crystal; symmetry; method; Debye temperature [K]
cubic Pt1 Rh12 Zr4; Im-3m, no. 229; ML-r2SCAN meta-GGA; 413
Y4NiRh2; R-3m; ML-r2SCAN meta-GGA; 266
cubic Sc3 Se4; I-43d, no. 220; ML-r2SCAN+rVV10; 308
Hf6RhBi2; C222; ML-r2SCAN meta-GGA; 250
Y4TaN5; I4/m; ML-r2SCAN meta-GGA; 601
trigonal Cr2 Ir3 Ti1; P-3m1, no. 164; ML-r2SCAN meta-GGA; 398
triclinic C8H20O2Si2; P-1, no. 2; ML-r2SCAN+rVV10; 315
La2Au4GaSi3; P-4m2; ML-r2SCAN meta-GGA; 262
triclinic Fe22 O33 Sr2; P1, no. 1; ML-r2SCAN+U; 539
Sc2Cr21C6; Fm-3m; ML-r2SCAN meta-GGA; 614
tetragonal praseodymium oxyiodide; P4/nmm, no. 129; ML-r2SCAN+rVV10; 217
HfZr2Ir2CuTa3; Amm2; ML-r2SCAN meta-GGA; 289
triclinic La1 O12 Pb3 S2 Ti2; P1, no. 1; ML-r2SCAN+U; 300
orthorhombic Ge1 Ir1 La1 Y1; Amm2, no. 38; ML-r2SCAN meta-GGA; 223
orthorhombic Al2 Ir6 Nb3 Ni17; Cmme, no. 67; ML-r2SCAN meta-GGA; 434
cubic Ca7 Co3 S2; P-43m, no. 215; ML-r2SCAN meta-GGA; 300
Sr2TaGeC; P21/m; ML-r2SCAN+rVV10; 263
tetragonal silver gallium diselenide; I-42d, no. 122; ML-r2SCAN meta-GGA; 197
ThSc4Cd4Si4Rh10; P42/nmc; ML-r2SCAN meta-GGA; 354
rhombohedral Ag1 Pd1 Sr6; R-3, no. 148; ML-r2SCAN meta-GGA; 152
CuMg8; I4/mmm; ML-r2SCAN meta-GGA; 349
tetragonal Be1 W1; P4/nmm, no. 129; ML-r2SCAN meta-GGA; 489
orthorhombic Ni4 Rh1 U1; Pbam, no. 55; ML-r2SCAN meta-GGA; 368
tetragonal Cu1 Ga1 Zn4; I41/amd, no. 141; ML-r2SCAN meta-GGA; 290